Machine-learning estimates, not calculations

Q: What does ML-predicted r2SCAN+rVV10 give for a MoTe2 (001) (P21/m)/Mg2Sn (110) (Fm-3m) junction (remark: this method failed a lab check: work of separation)?
A: The interfacial work of separation is 0.41 J/m².

Q: What does ML-predicted r2SCAN+rVV10 give for P4/mmm CuAu(110) on P63/mcm Zr5Si3(10-10)?
A: The interfacial work of separation is 3.48 J/m².

Task: estimate the ML-predicted r2SCAN+rVV10 result for I4/m Nb4N5(001) on Fm-3m CaTe(100) (remark: this method failed a lab check: work of separation).
Answer: interfacial work of separation 0.73 J/m²

Task: estimate the ML-predicted r2SCAN+rVV10 result for a PtF4 (010) (Fdd2)/AgCl (100) (Fm-3m) junction.
Answer: interfacial work of separation 0.73 J/m²

Q: What does ML-predicted r2SCAN+rVV10 give for a LaS (100) (Fm-3m)/FePd (101) (P4/mmm) junction?
A: The interfacial work of separation is 1.97 J/m².

Q: What does ML-predicted r2SCAN+rVV10 give for NiAl (110)/β-gallia-structured Ga2O3 (100) (remark: this method failed a lab check: a work of adhesion's change between two substrates)?
A: The interfacial work of separation is 0.97 J/m².

Task: estimate the ML-predicted r2SCAN+rVV10 result for a GeSe (100) (Pnma)/YNiBi (100) (F-43m) junction.
Answer: interfacial work of separation 1.14 J/m²

Task: estimate the ML-predicted r2SCAN+rVV10 result for a TaN (100) (Fm-3m)/Rb2Te (111) (Fm-3m) junction (remark: this method failed a lab check: work of separation).
Answer: interfacial work of separation 0.26 J/m²

Task: estimate the ML-predicted r2SCAN+rVV10 result for Pmmm KAuO2(010) on Fd-3m ZnRh2O4(100).
Answer: interfacial work of separation 1.22 J/m²

Q: What does ML-predicted r2SCAN+rVV10 give for a Ti2GaC (0001) (P63/mmc)/MnSe (100) (Fm-3m) junction (remark: this method failed a lab check: work of separation)?
A: The interfacial work of separation is 2.72 J/m².

Q: What does ML-predicted r2SCAN+rVV10 give for a Cr2AlC (0001) (P63/mmc)/LaSb (100) (Fm-3m) junction?
A: The interfacial work of separation is 2.49 J/m².

Task: estimate the ML-predicted r2SCAN+rVV10 result for a Pr (0001) (P63/mmc)/SiC (111)B (F-43m) junction (remark: this method failed a lab check: work of separation).
Answer: interfacial work of separation 3.86 J/m²

Q: What does ML-predicted r2SCAN+rVV10 give for a PdCu3 (111) (Pm-3m)/NdMg2 (111) (Fd-3m) junction?
A: The interfacial work of separation is 2.68 J/m².

Task: estimate the ML-predicted r2SCAN+rVV10 result for a WN (10-10) (P-6m2)/NiAs (10-11) (P63/mmc) junction.
Answer: interfacial work of separation 1.68 J/m²

Q: What does ML-predicted r2SCAN+rVV10 give for Pm-3m TiIr3(100) on I-42m Cu2ZnGeSe4(001) (remark: this method failed a lab check: work of separation)?
A: The interfacial work of separation is 2.63 J/m².

Q: What does ML-predicted r2SCAN+rVV10 give for a Na (110) (Im-3m)/Ca2Ga2O5 (010) (Ima2) junction (remark: this method failed a lab check: work of separation)?
A: The interfacial work of separation is 0.94 J/m².

Task: estimate the ML-predicted r2SCAN+rVV10 result for a CoSi2 (110) (Fm-3m)/ZrRu (110) (Pm-3m) junction.
Answer: interfacial work of separation 4.06 J/m²

Q: What does ML-predicted r2SCAN+rVV10 give for Hf (0001)/LaScO3 (010) (remark: this method failed a lab check: a work of adhesion's change between two substrates)?
A: The interfacial work of separation is 2.11 J/m².

Q: What does ML-predicted r2SCAN+rVV10 give for a Cu (111) (Fm-3m)/LaNi2 (111) (Fd-3m) junction?
A: The interfacial work of separation is 2.74 J/m².

Q: What does ML-predicted r2SCAN+rVV10 give for a BN (110) (F-43m)/NaH (100) (Fm-3m) junction?
A: The interfacial work of separation is 0.52 J/m².

Q: What does ML-predicted r2SCAN+rVV10 give for a V3Si (110) (Pm-3n)/Pd16S7 (110) (I-43m) junction?
A: The interfacial work of separation is 4.64 J/m².

Task: estimate the ML-predicted r2SCAN+rVV10 result for a TiSi2 (001) (Fddd)/Co2FeGa (100) (Fm-3m) junction.
Answer: interfacial work of separation 4.14 J/m²

Q: What does ML-predicted r2SCAN+rVV10 give for a TiSi (001) (Pnma)/Ti3Ge (101) (I-4) junction?
A: The interfacial work of separation is 3.18 J/m².

Task: estimate the ML-predicted r2SCAN+rVV10 result for P-3m1 Sc2C(0001) on Fm-3m ScSb(100).
Answer: interfacial work of separation 2.2 J/m²